Machine-learning estimates, not calculations

Q: What does ML-estimated HSE give for the As(Si)–Mg(Si) pair in 4H-SiC in P63mc?
A: The pairing energy ((As(Si)-Mg(Si))^1+ from As(Si)^1+ + Mg(Si)^0, positive = bound) is 0.17 eV.

Q: What does estimated r²SCAN give for diffusion of iridium-site tungsten via iridium vacancies in fcc Ir?
A: The migration barrier is 2.61 eV.

Q: What does ML-predicted HSE give for the N(O)–Co(i) pair in c-In2O3?
A: The pairing energy ((N(O)-Co(i))^0 from N(O)^1- + Co(i)^1+, positive = bound) is 0.75 eV.

Q: What does ML-HSE give for the Sc(Zr)–Te(O) pair in monoclinic ZrO2 in P21/c (remark: shallow levels aren't counted)?
A: The transition level (5+/3+) above Ev is 0.87 eV.

Q: What does ML-estimated HSE give for the Si(Hf)–Li(i) pair in monoclinic HfO2 (remark: shallow levels aren't counted)?
A: The donor level (1+/0) above Ev is 4.52 eV.

Q: What does estimated HSE give for the S(N)–O(i) pair in wurtzite AlN in P63mc?
A: The pairing energy (neutral defects, positive = bound) is 2.5 eV.

Q: What does surrogate HSE give for Br on O's site next to interstitial F in α-quartz SiO2 in P3221 (remark: shallow levels aren't counted)?
A: The donor level (1+/0) above Ev is 0.67 eV.

Task: estimate the estimated r²SCAN result for calcium hopping between interstitial positions in garnet Y3Al5O12 (q=+2).
Answer: migration barrier 1.12 eV

Q: What does ML-predicted HSE give for the Fe(Ga)–Nb(Ga) pair in hexagonal GaN (remark: shallow levels aren't counted)?
A: The donor level (1+/0) above Ev is 2.64 eV.

Q: What does ML-HSE give for a pair made of interstitial nickel and interstitial vanadium in zinc-blende SiGe in F-43m (ordered arrangement of the alloy atoms) (remark: shallow levels aren't counted)?
A: The double donor level (2+/1+) above Ev is 0.16 eV.

Task: estimate the estimated HSE result for the Re(Al)–W(Al) pair in alpha-Al2O3 in R-3c.
Answer: pairing energy (neutral defects, positive = bound) 1.01 eV

Q: What does surrogate r²SCAN give for hafnium hopping between interstitial positions in zinc-blende GaAs (q=+2)?
A: The migration barrier is 1.67 eV.

Q: What does ML-HSE give for the Ge(La)–Hf(Al) pair in rhombohedral perovskite LaAlO3?
A: The pairing energy ((Ge(La)-Hf(Al))^0 from Ge(La)^1- + Hf(Al)^1+, positive = bound) is 0.51 eV.

Q: What does ML-r²SCAN give for Zr migration by the interstitial mechanism in AlAs in F-43m (zinc-blende, charge +1)?
A: The migration barrier is 2.16 eV.

Task: estimate the ML-predicted HSE result for O on S's site next to interstitial Ni in 2H-MoS2 in P63/mmc (remark: shallow levels aren't counted).
Answer: donor level (1+/0) below Ec 0.73 eV

Task: estimate the ML-predicted HSE result for the Nb(B)–Ta(B) pair in h-BN in P63/mmc (remark: shallow levels aren't counted).
Answer: triple donor level (3+/2+) above Ev 0.8 eV